Formula, Symmetry, Method, Predicted energy gap [eV]
ZnHfN₂, I4₁/amd, ML-hybrid DFT (HSE06), 2.13
TaNiPt, I4mm, ML-hybrid DFT (HSE06), 0.00
KLiZrTeO₆, P-1, ML-DD-RSH-CAM with spin-orbit coupling, 6.58
CuVO(AsO₄), P-1, ML-hybrid DFT (HSE06), 2.40
Zn7S5BrCl3, C2/m, ML-HSE06+D3, 3.59
zinc selenogallate (ZnGa₂Se₄), Pc, ML-hybrid DFT (HSE06), 2.48
NaPN₂, I-42d, ML-DD-RSH-CAM, 6.87
C16H8I2N2O2Ta2, P-1, ML-hybrid DFT (HSE06), 2.05